Estimates for ideal, clean interfaces

| Crystal | Theory | Remark | Work of separation [J/m²] |
|---|---|---|---|
| cubic TiC(100)/cubic Na₂Se(110) | ML-estimated r²SCAN+rVV10 | this method failed a lab check: work of separation | 0.45 |
| Cmcm TaB(010) on P63/mmc Ti2AlC(0001) | ML-estimated r²SCAN+rVV10 | - | 5.44 |
| C49-structured TiSi₂(111) with a Cu(111) overlayer | ML-estimated r²SCAN+rVV10 | this method has passed no lab check, and failed one on pairs that react | 2.9 |
| P4/mmm PdHg(110) on P-3m1 Er2O2Se(0001) | ML-estimated r²SCAN+rVV10 | this method failed a lab check: work of separation | 0.73 |
| rhombohedral RbSmSe₂(101̄4)/trigonal B₂O₃(011̄1) | ML-estimated r²SCAN+rVV10 | - | 0.46 |
| bcc Ta(100)/tetragonal Nb₅Si₃(110) | ML-estimated r²SCAN+rVV10 | - | 4.28 |
| hcp Os(0001)/tetragonal W₅Si₃(100) | ML-estimated r²SCAN+rVV10 | - | 3.55 |
| hexagonal AlB₂(101̄1)/cubic Xe(110) | ML-estimated r²SCAN+rVV10 | this method failed a lab check: work of separation | 0.16 |
| orthorhombic BeSiN₂(010)/hexagonal BaNiO₃(112̄0) | ML-estimated r²SCAN+rVV10 | - | 1.69 |
| tetragonal Sn(101)/orthorhombic BaZnOS(110) | ML-estimated r²SCAN+rVV10 | this method failed a lab check: work of separation | 1.02 |
| cubic ScAl₃(110)/orthorhombic Cu₂GeTe₃(010) | ML-estimated r²SCAN+rVV10 | - | 1.59 |
| trigonal Ta₂C(101̄0)/hexagonal NbB₂(0001) | ML-estimated r²SCAN+rVV10 | - | 5.85 |
| fcc Rh(111)/monoclinic TaAs₂(201̄) | ML-estimated r²SCAN+rVV10 | - | 3.47 |
| Pnma La2TiO5(001) on P-4m2 InGaSb2(100) [zincblende (110)] | ML-estimated r²SCAN+rVV10 | - | 0.68 |
| cubic YPt₃(110)/tetragonal BiOBr(001) | ML-estimated r²SCAN+rVV10 | this method failed a lab check: work of separation | 0.86 |
| cubic NdB₆(111)/β-W(110) | ML-estimated r²SCAN+rVV10 | - | 3.3 |